Predictions of a model fitted to DFT for materials that may not exist (not simulated directly).

Within ML-r2SCAN+U, Sr3CrW3O13 [P21/c] is found to have an effective mass of holes of 5.1 m0.

Within ML-DFT (r2SCAN), AlNbF8 [P-1] is found to have an effective mass of holes of 21.0 m0.

Within ML-r2SCAN+rVV10, BiBa₄PBr₂ [P2/m] is found to have an effective mass of holes of 1.25 m0.

CaP₃O₉ [Cc] was studied in ML-DFT (r2SCAN), where its effective mass of holes equals 12.5 m0.

Within ML-r2SCAN+rVV10, SrSe [R3m] is found to have an effective mass of holes of 0.80 m0.

GaKSi₃O₈ [P1̄] was studied in ML-DFT (r2SCAN), where its effective mass of holes equals 9.8 m0.

AlAgBr₃I [P1] was studied in ML-r2SCAN+rVV10, where its effective mass of holes equals 2.86 m0.

Within ML-r2SCAN+rVV10, BiAuBaSr [F4̄3m] is found to have an effective mass of holes of 0.214 m0.

Within ML-DFT (r2SCAN), Ag2MgTiTe4 [I-42m] is found to have an effective mass of holes of 0.82 m0.

Within ML-DFT (r2SCAN), SmGaF6 [Fm-3m] is found to have an effective mass of holes of 4.8 m0.

Within ML-r2SCAN+rVV10, N₂H₇ZnPO₄ [P2₁/c] is found to have an effective mass of holes of 9.4 m0.

Within ML-DFT (r2SCAN), IrInSe [Pmn2₁] is found to have an effective mass of holes of 0.63 m0.

BeCeNa₂K₂O₅ [P4₂/mcm] was studied in ML-DFT (r2SCAN), where its effective mass of holes equals 3.15 m0.

U₃CaBa₄O₁₂ [C2/m] was studied in ML-r2SCAN+U, where its effective mass of holes equals 17.1 m0.

P₂O₅ [P4₁2₁2] was studied in ML-DFT (r2SCAN), where its effective mass of holes equals 3.7 m0.

Within ML-r2SCAN+rVV10, Sr2ScTaS6 [R-3m] is found to have an effective mass of holes of 0.70 m0.